Machine-learning estimates, not calculations

formula, space group, system, method, result
4H-SiC, P63mc, nearest-neighbor pair of a V_Si vacancy and a Sb atom occupying a Si site, ML-predicted HSE06, defect-pair binding energy for Sb_Si(+1) + v_Si(-2) → Sb_Si–v_Si(-1) 1.29 eV
hexagonal GaN, -, Se on N's site next to Y on Ga's site, ML-predicted HSE06, fixed-charge binding energy (q = +1) -0.18 eV
zinc-blende GaAs, -, "extra, interstitial Be atom beside substitutional Te on the As sublattice", ML-HSE06, equilibrium binding energy at the conduction band's bottom 0.27 eV
rock-salt MgO, -, 1NN complex of one S atom in place of a host O atom with an empty Mg lattice site, surrogate HSE06, defect-pair binding energy for S_O(0) + v_Mg(0) → S_O–v_Mg(0) 3.45 eV
beta-Si3N4, -, Ca on the Si sublattice with the Ti-on-Si substitution as its nearest neighbour, ML-predicted HSE06, binding energy (positive if they attract) (Ca_Si(-2) + Ti_Si(0) → Ca_Si–Ti_Si(-2)) 0.29 eV
bixbyite In2O3, -, nearest-neighbor pair of interstitial C and Ti in place of one In atom, ML-predicted HSE06, reaction energy gain for Ti_In(+1) + C_i(0) → Ti_In–C_i(+1) 0.64 eV
α-Ge, -, Sn atom occupying a Ge site paired with interstitial Cu, surrogate HSE06, neutral binding energy 0 eV
wurtzite AlN, -, Ta substituting for Al directly beside an extra Cl atom between lattice sites, estimated HSE06, binding energy with pair and constituents neutral 2.67 eV
diamond cubic Si, -, "complex of an extra, interstitial C atom and a Ni interstitial", surrogate HSE06, pair binding energy (C_i(+1) + Ni_i(0) → C_i–Ni_i(+1)) 0.73 eV
A-type La2O3, -, substitutional Sb on the La site as a nearest neighbour of the Li-on-La substitution, ML-HSE06, binding energy (positive if they attract) (Li_La(0) + Sb_La(+2) → Li_La–Sb_La(+2)) 0.6 eV
m-HfO2, -, nearest-neighbour configuration of Lu at a site normally held by Hf and Na at an interstitial site, ML-HSE06, equilibrium binding energy at the conduction band's bottom 0.03 eV
monoclinic Ga2O3, -, Hf on the Ga sublattice in the first coordination shell of Mn at an interstitial site, ML-predicted HSE06, binding energy at E_F = the host's own trapped hole's level -1.97 eV
2H-WS2, P63/mmc, first-neighbour pair formed by the K interstitial and one Co atom in an interstitial position, ML-predicted HSE06, binding energy (positive if they attract) (Co_i(0) + K_i(+1) + e⁻ → Co_i–K_i(0)) 0.02 eV
tetragonal SnO, -, Mo_Sn-W_Sn pair, ML-predicted HSE06, binding energy of the neutral pair 0.33 eV
"crystalline InGaZnO4, with Ga and Zn ordered in rows", -, nearest-neighbor pair of W substituting for In and Nb replacing a Zn atom, estimated HSE06, fixed-charge binding energy (q = +2) -0.15 eV
rutile TiO2, -, tungsten on the titanium site paired with a beryllium interstitial, estimated HSE06, pair binding energy at total charge +2 0.15 eV